Estimates, from a fitted model

# ML-estimated Debye temperature [kelvin]; ML-estimated shear modulus [GPa]; ML-estimated enthalpy of formation ΔH_f [eV/at.]; ML-estimated thermal conductivity κ [W/(m K)]
GaBPd<sub>2</sub> is 316, 59, -0.44, 30.6
In<sub>2</sub>Se<sub>3</sub>Sb is 173, 13.5, -0.49, 0.87
Lu<sub>3</sub>Sn is 190, 33.6, -0.53, 9.5
LuAuBi is 175, 32.1, -0.66, 2.00
YbZnFe<sub>4</sub> is 323, 51, -0.11, 14.6
Ni<sub>2</sub>LuPt<sub>20</sub> is 249, 73, -0.14, 32.2
La3Pd4As6I16 is 125, 8.5, -0.77, 0.51
Cr<sub>1.86</sub>Fe<sub>0.14</sub>GeC is 501, 88, -0.14, 11.5
Sb<sub>2</sub>CuIrAu<sub>2</sub> is 190, 34.4, -0.14, 4.66
GdAs<sub>3</sub>Pt is 265, 49.7, -0.87, 2.47
Mo0.1V0.9 is 389, 50, -0.05, 22.6
Cmc21 Sr2MnAs2 is 251, 27.5, -1.06, 1.96
Zr<sub>2</sub>B<sub>3</sub> is 776, 188, -1.00, 70
SrTaTe<sub>5</sub> is 149, 14.0, -0.72, 3.93
Dy<sub>2</sub>VO is 255, 44.5, -1.48, 3.47
I4/m Sr2CuTe0.78W0.22O6 is 395, 55, -2.23, 2.54
Ti<sub>2</sub>CoGa<sub>8</sub> is 359, 60, -0.38, 21.2
TiAlSi is 610, 85, -0.54, 22.5
YPdP is 323, 57, -1.37, 3.08
Fe<sub>2.64</sub>GeSe<sub>1.8</sub>S<sub>0.2</sub> is 268, 31.7, -0.30, 2.56
Mg<sub>4</sub>NaAs<sub>3</sub> is 324, 24.3, -0.73, 3.31
CaRu<sub>2</sub>Si<sub>2</sub> is 377, 66, -0.71, 23.6
Ni<sub>7</sub>Ga<sub>3</sub> is 387, 65, -0.34, 25.0
Eu(GaRh)<sub>2</sub> is 235, 39.1, -0.78, 19.8
P4/mmm AlNiGe4 is 341, 44.7, -0.17, 31.6
ZnCdAsF is 248, 24.4, -1.12, 1.95
GdPtPb is 195, 44.3, -0.91, 6.6
Y0.8Lu0.2Cu2Bi2Se2O4 is 236, 35.5, -1.50, 1.24
Si<sub>13</sub>Eu is 472, 52, -0.11, 10.1
GaH<sub>12</sub>C<sub>4</sub>N is 279, 5.4, -0.12, 2.11
ErNiGa<sub>2</sub> is 318, 56, -0.68, 21.0
LaSiPd is 243, 32.4, -0.96, 5.9